A fitted model's guesses for possibly hypothetical materials.

[ML-DFT-HSE06] CdGaON (Pca21), Te on N's site (remark: further charges may be stable): (-1/0) level relative to the valence band maximum = 2.16 eV
[ML-DFT-HSE06] HgZn2S3 (Imm2), S vacancy (remark: further charges may be stable): (-1/0) level relative to the valence band maximum = 2.04 eV
[ML-r²SCAN+rVV10 with HSE06 band edges] As4 Cd1 In4 Se1 (R3m, no. 160), substitutional lithium impurity at the cadmium site (remark: further charges may be stable): (-1/0) level relative to the valence band maximum = 0.03 eV
[ML-DD-RSH-CAM] zinc cyanamide (ZnCN₂) (I-42d, no. 122), substitutional lithium impurity at the zinc site (remark: further charges may be stable): (-1/0) level relative to the valence band maximum = 1.63 eV
[ML-r²SCAN with HSE06 band edges] sulphur trioxide (SO₃) (R-3c, no. 167), substitutional nitrogen impurity at the sulfur site (remark: further charges may be stable): (-1/0) level relative to the valence band maximum = 2.07 eV
[ML-r²SCAN with HSE06 band edges] KNaAcNbO5 (P4/nmm), K vacancy (remark: further charges may be stable): (-1/0) level relative to the valence band maximum = 1.13 eV
[ML-DFT-HSE06] PKU-5 (Al4B6O15), N on O's site (remark: further charges may be stable): (-1/0) level relative to the valence band maximum = 3.24 eV
[ML-PBE0] Nb1 O20 Ta1 V6 (Pmm2, no. 25), substitutional zinc impurity at the vanadium site (remark: further charges may be stable): (-1/0) level relative to the valence band maximum = 1.77 eV